To the reader: each result here is what a machine-learned model estimates the named functional would give, not a calculation or measurement. Some random noise has been added.

Going by ML-estimated r2SCAN+rVV10, the work of separation after relaxation for Ag(111) bonded to α-cristobalite-type SiO2(001) with S at 13.9 atoms per nm² in between (remark: this method failed a lab check: a work of adhesion's change between two substrates) should be 0.6 J/m².
Note on a film of Pt(111) on andalusite-type Al2SiO5(101) with 4.0 atoms of Ti per square nanometre at the interface (remark: not checked against measurements): relaxed work of adhesion with ML-estimated r2SCAN is 1.29 J/m2.
Q: What is the ML-estimated r2SCAN+rVV10 work of adhesion (energy per area to part the interface into relaxed surfaces, leaving the impurity where the energy is lower) for an interface holding an amount of Al equivalent to 0.17 ML between CuAu(101) and rock salt-type TaN(110) (remark: this method has passed no lab check, and failed one on pairs that react)? A: about 2.9 J/m².
Result for Ga(010)/bixbyite-type Y2O3(110) with S at a dose of 5.1e14 cm^-2 between film and substrate (remark: this method failed a lab check: a work of adhesion's change between two substrates), ML-estimated r2SCAN+rVV10 level, relaxed work of adhesion: 1.30 J/m2.
Note on polar orthorhombic hafnia-type ZrO2(100) covered first with a sheet density of 4.9e14 O atoms per cm² and then with Rh(001) (remark: this method failed a lab check: a work of adhesion's change between two substrates): work of separation (relaxed separated slabs minus the joined interface, per unit area, with the impurity on its preferred side) with ML-estimated r2SCAN+rVV10 is 2.00 J/m².
The interfacial work of separation that ML-estimated r2SCAN+rVV10 assigns to Sc2O3(110) (bixbyite structure) covered first with 1.1e15 C atoms per square centimetre and then with Au(111) (remark: this method failed a lab check: a work of adhesion's change between two substrates) is 0.3 J/m2.
Property: film-substrate work of separation (including relaxation, with the impurity remaining on the surface where it is more stable); system: a layer of Ni(001) on a substrate of rutile-type RuO2(100) with Mn at a dose of 9.0e14 cm^-2 sandwiched between them (remark: not checked against measurements); ML-estimated r2SCAN value: 2.7 J/m2.
Using ML-estimated r2SCAN, we find that the interfacial work of separation (both surfaces relaxed, impurity retained by the one that binds it more strongly) for the Bi(0001)/V-ended aluminium diboride-type VB2(0001) junction incorporating 10.5 B atoms per square nanometre (remark: not checked against measurements) is 0.78 J/m2.
[ML-estimated r2SCAN] The relaxed work of separation for FeB-type HfSi(111) coated with TiN(001), with H impurities at 2.1e14 cm⁻² at the boundary (remark: not checked against measurements) is 0.93 J/m².
ML-estimated r2SCAN+rVV10 | Cd(0001) on B-ended CuAl2-type Ta2B(001) with H at a coverage of 0.62 ML trapped beneath the film (remark: this method has passed no lab check, and failed one on pairs that react) | work of adhesion (energy per area to part the interface into relaxed surfaces, leaving the impurity where the energy is lower) | about 1.0 J/m²
Turning to the TiN(001)/sinoite-type Si2N2O(110) junction incorporating 10.3 atoms/nm² of S (remark: not checked against measurements), the ML-estimated r2SCAN relaxed separation work amounts to about 0.6 J/m².
Modelling an overlayer of Nb(110) on BaO-ended BaTiO3(001) (cubic perovskite structure) with 6.3 atoms of B per square nanometre at the buried interface (remark: this method failed a lab check: a work of adhesion's change between two substrates) with ML-estimated r2SCAN+rVV10, one finds that the work of separation is 1.5 J/m2.
For reference, the ML-estimated r2SCAN+rVV10 relaxed work of separation for the Pb(001)/Ti-ended Ti2AlC(0001) (211 MAX structure) stack with an amount of B equivalent to 0.38 ML between the layers (remark: this method has passed no lab check, and failed one on pairs that react) is 2.20 J/m².
With ML-estimated r2SCAN, the work of separation for TiAl(101) on AlF3(01-12) (rhombohedral trifluoride structure) with Mn at an areal density of 11.8 nm^-2 where the two meet (remark: not checked against measurements) is about 0.33 J/m².
For the work of separation (relaxed, with the impurity staying on whichever surface gives the lower energy) for the interface between Pt(111) and rutile-type IrO2(110) containing 5.0 atoms/nm² of F (remark: not checked against measurements), the ML-estimated r2SCAN value is 1.0 J/m².
The ML-estimated r2SCAN prediction for the relaxed film-substrate work of separation of wurtzite-type AlN(11-20) coated with Sb(0001), with N at a coverage of 1.29 ML at the boundary (remark: not checked against measurements) is 0.09 J/m².
